These calculated values have been blurred a little, so none is exact

We ran approximate hybrid DFT (HSE06) on a native silicon interstitial in elemental silicon and found that its trap level Et − Ev (2+/0) is 0.54 eV.

We ran approximate hybrid DFT (HSE06) on a complex of a sulfur-for-nitrogen substitution and a manganese-for-gallium substitution in gallium mononitride and found that its trap level Et − Ev (2+/+) is -0.01 eV.